# Neural-network predictions for materials that may not exist (not calculations)

formula & space group & case & theory & remark & formation energy for EF in the middle of the band gap [eV] \\
\hline
Ba3(PO4)2 & R-3m & substitutional N on the O site, growth conditions giving the lowest defect formation energy & ML-r2SCAN with HSE06 band edges & further charges may be stable & 1.22 \\
tetragonal LiBO2 & - & interstitial H atom, growth conditions giving the lowest defect formation energy & ML-r2SCAN with HSE06 band edges & further charges may be stable & 3.05 \\